Neural-network predictions for possibly hypothetical materials (not calculations):

ML-r²SCAN+U gives Ca2NiSeO6 (space group I4mm) an effective mass of holes of 2.06 m_0.